Every entry in this file is a machine-learned estimate of what the listed functional would return, not a calculated or measured result. Some random noise has been added.

For the binding energy Eb (energy cost of separating the pair) for neutral pair from neutral constituents for chromium at an interstitial site next to vanadium at an interstitial site in Ge, the ML-predicted DFT-HSE06 value is 2.2 eV.
With the ML-predicted DFT-HSE06 functional, the binding energy for neutral pair from neutral constituents (> 0 is attractive) for a Ni–Se defect pair (Ni_{Ge}–Se_{Si}) in zinc-blende Si0.5Ge0.5 (ordered arrangement of the alloy atoms) works out to 2.03 eV.
For In on Si's site next to Mn on Si's site in diamond cubic Si (Fd-3m), ML-predicted DFT-HSE06 gives the binding energy (positive if they attract) (between neutral defects) as 0.5 eV.
Our ML-predicted DFT-HSE06 estimate of the binding energy Eb for neutral pair from neutral constituents (positive = bound) for an interstitial aluminum atom neighboring an interstitial niobium atom in zincblende Si0.5Ge0.5 (an ordered alloy) is 1.31 eV.
Checked the ML-predicted DFT-HSE06 binding energy (positive if they attract) (between neutral defects) for a complex of Sn on the Ge site and Li in an interstitial position in zinc-blende GeSi (an ordered alloy) and got -0.05 eV.
The entry for a monovacancy with two C substituted in its first shell in Si after capturing interstitial Ag records the ML-predicted DFT-HSE06 incremental binding energy (separate cluster and interstitial minus the combined complex, all neutral) as 4.3 eV.
We consider Cu(Ge)-Ga(Ge) in zinc-blende Si0.5Ge0.5 (F-43m, No. 216, modeled as an ordered alloy), for which the ML-predicted DFT-HSE06 E_bind (energy released on pairing) for neutral pair from neutral constituents is about 0.4 eV.
ML-predicted DFT-HSE06 puts the binding energy (neutral defects, > 0 is attractive) for a Pt–Co defect pair (Pt_Si–Co_Ge) in zinc-blende Si0.5Ge0.5 (long-range-ordered alloy) at 0.56 eV.
